AgNi4Sn2 (I4/mcm), Ni and Sn on each other's sites, charge: 0 | ML-DFT (r2SCAN) | energy cost of swapping two nearby atoms: 1.70 eV
PbHfO₃/LaGaₓSc₁₋ₓO₃ (x = 0.5) heterojunction on BiAl₀.₇₅Lu₀.₂₅O₃(001) | an ML model of a dielectric-dependent hybrid with spin–orbit coupling (remark: this method failed a lab check) | ΔE$_{c}$ (LaGa$_{0.5}$Sc$_{0.5}$O$_{3}$ relative to PbHfO$_{3}$): 2.51 eV
cubic strontium pyrotantalate (Fd$\bar{3}$m) | ML-hybrid DFT (HSE06) | electronic part of the relative permittivity (ε$_{el}$): 4.22
RbTlSiSe3 (I41/acd) | ML-r2SCAN+rVV10, averaged at 300 K | average effective mass of holes: 1.24 mₑ
Pca2$_{1}$ CoAsS (010)/Fm$\bar{3}$m Cs$_{2}$PbCl$_{6}$ (110) interface | ML-r2SCAN+rVV10 with HSE06 band edges | ΔE$_{v}$ (CoAsS relative to Cs$_{2}$PbCl$_{6}$): 1.53 eV
ScSi3N5 (Pna21), (120) surface | ML-DFT (LDA) | E$_{surf}$: 2.21 J/m^2
rhombohedral BaCdAsF(0001) surface (R$\bar{3}$m) | ML-DFT (r2SCAN) | ionization energy: 3.03 eV
orthorhombic ordered Ba$_{3}$Al$_{0.5}$Ga$_{0.5}$F$_{9}$ (Pnma) | ML-hybrid DFT (HSE06) | estimated band gap: 8.27 eV